Estimated by a model fitted to DFT

β-Ga2O3, vacancy-assisted Te on O sites (with V_O) with charge 0 by ML-estimated r2SCAN → rate-limiting migration barrier 3.59 eV
CdTe [F-43m], Ge on interstitial sites carrying total charge -2, zinc-blende by ML-predicted HSE06 → long-range migration barrier 0.9 eV
LiTaO3 [R3c], Si migration by the interstitial mechanism, rhombohedral, charge +2 by ML-estimated r2SCAN → hopping barrier for long-range diffusion 1.48 eV
WS2 [P63/mmc], Sn migration by the interstitial mechanism, bulk 2H, charge +2 by ML-predicted r2SCAN → kinetic barrier to long-range diffusion 1.52 eV
zinc-blende GaAs, Nb_int^+4 by ML-estimated r2SCAN → diffusion barrier 1.96 eV
WSe2 [P63/mmc], Cr migration by the interstitial mechanism, bulk 2H, charge +2 by estimated r2SCAN → long-range migration barrier 1.04 eV
Si3N4, Mn on interstitial sites [+1], β-phase by ML-predicted r2SCAN → migration enthalpy 0.19 eV
C54 TiSi2, Sn_Si bound to a nearest-neighbour Si vacancy by ML-r2SCAN → migration enthalpy 1.13 eV
HfO2, Ba_Hf–V_Hf complex, q = -6, polar orthorhombic by surrogate r2SCAN → diffusion barrier 3 eV
θ-Al2O3, N_i in charge state +1 by surrogate r2SCAN → kinetic barrier to long-range diffusion 1.56 eV
BN [F-43m], migration of interstitial La, zinc-blende, charge +3 by ML-estimated r2SCAN → activation energy for migration 3.19 eV
AlAs [F-43m], migration of interstitial Ru, zinc-blende, charge +2 by ML-estimated HSE06 → diffusion barrier 1.57 eV
ZrSiO4, Cl_O bound to a nearest-neighbour O vacancy in charge state +1, zircon-type by ML-predicted HSE06 → migration barrier 4.36 eV
monoclinic ZrO₂ [P2₁/c], interstitial vanadium diffusion, q=+3 by estimated r2SCAN → migration barrier 2.4 eV
ZnTe [F-43m], Pd migration by the interstitial mechanism, zinc-blende, charge +1 by surrogate r2SCAN → migration barrier 0.3 eV
rutile GeO2, Sr_Ge-V_Ge pair, q = -6 by surrogate r2SCAN → diffusion barrier 2.66 eV
In2O3 [Ia-3], iron hopping via vacancies, bixbyite, on In's site, paired with a vacancy of In, charge -2 by estimated r2SCAN → kinetic barrier to long-range diffusion 2.13 eV
zinc-blende ZnS, vacancy-mediated Se_S (V_S partner) in the -2 charge state by ML-estimated r2SCAN → migration barrier 2.84 eV
Ge [Fd-3m], +2 state of Ge-site Ta with an adjacent Ge vacancy, diamond-cubic by estimated r2SCAN → rate-limiting migration barrier 1.61 eV
C [Fd-3m], interstitial B atoms [+3], diamond-cubic by ML-predicted r2SCAN → migration energy 1.26 eV
ZnSe [F-43m], In migration by the interstitial mechanism, zinc-blende, charge +1 by ML-estimated HSE06 → rate-limiting migration barrier 0.96 eV
YOF [R-3m], interstitial C diffusion, rhombohedral, charge 0 by surrogate r2SCAN → migration barrier 1.56 eV
crystalline InGaZnO4, with Ga and Zn ordered in rows, interstitial As atoms with charge +1 by estimated r2SCAN → migration barrier 0.81 eV
rhombohedral LaAlO3, -1 state of interstitial B atoms by estimated r2SCAN → migration enthalpy 1.77 eV